Surrogate-model predictions

TiRe (111) [Pm-3m]/SrPd2 (111) [Fd-3m] | surrogate r²SCAN+rVV10 | work of separation: 2.58 J/m²
Pm-3n Mo3Ga(111) on P63/mmc GaS(0001) | surrogate r²SCAN+rVV10 (remark: this method failed a lab check: work of separation) | work of separation: 1.24 J/m²
Nb4AlC3 (0001) [P6_3/mmc]/AuSn4 (010) [Ccce] | surrogate r²SCAN+rVV10 | work of separation: 3.01 J/m²
NaErS2 (0001) [R-3m]/TeO2 (110) [P4_12_12] | surrogate r²SCAN+rVV10 | work of separation: 1.03 J/m²
Pm-3m Fe4N(111) on Fm-3m Au(111) | surrogate r²SCAN+rVV10 | work of separation: 3.34 J/m²
R-3m PdCoO2(0001) on R-3m B13C2(01-12) | surrogate r²SCAN+rVV10 | work of separation: 4.82 J/m²
PdCoO2 (01−11) with a TiAl (101) overlayer | surrogate r²SCAN+rVV10 (remark: this method has passed no lab check, and failed one on pairs that react) | work of separation: 4.59 J/m²
Pnma Ir2Si(001) on P-1 HfZrO4(001) [baddeleyite (001)] | surrogate r²SCAN+rVV10 (remark: this method failed a lab check: work of separation) | work of separation: 1.64 J/m²
Li (111) [Im-3m]/Ni2In3 (0001) [P-3m1] | surrogate r²SCAN+rVV10 | work of separation: 2.09 J/m²
R-3c LaAlO3(11-20) on F-43m BP(110) | surrogate r²SCAN+rVV10 | work of separation: 2.05 J/m²
LaRu2 (100) [Fd-3m]/Bi2Ir2O7 (100) [Fd-3m] | surrogate r²SCAN+rVV10 | work of separation: 4.38 J/m²
Nb3Si (100) [P4_2/n]/CaMoO4 (001) [I4_1/a] | surrogate r²SCAN+rVV10 (remark: this method failed a lab check: work of separation) | work of separation: 1.78 J/m²
HfMo2 (100) [Fd-3m]/Ag2ZnSnS4 (001) [I-42m] | surrogate r²SCAN+rVV10 (remark: this method failed a lab check: work of separation) | work of separation: 3.53 J/m²
Y3Ge5 (010) [Fdd2]/Ti5Si3 (10-11) [P6_3/mcm] | surrogate r²SCAN+rVV10 | work of separation: 2.68 J/m²
Ca2SnO4 (010) [Pbam]/SrY2O4 (100) [Pnma] | surrogate r²SCAN+rVV10 | work of separation: 1.77 J/m²
Fm-3m SrTe(100) on Fm-3m PbTe(110) | surrogate r²SCAN+rVV10 | work of separation: 0.41 J/m²